Estimated by a model fitted to DFT

1. 2H-WSe2 (P63/mmc), vacancy of W next to interstitial vanadium (V, which isn't a vacancy): ML-predicted DFT-HSE06 E$_b$ (positive means attraction) for neutral defects 3.3 eV
2. 2H-molybdenum disulphide, Va$_{\mathrm{Mo}}$-Cr$_{\mathrm{i}}$ pair: surrogate DFT-HSE06 E$_b$ (positive means attraction) for neutral defects 4.1 eV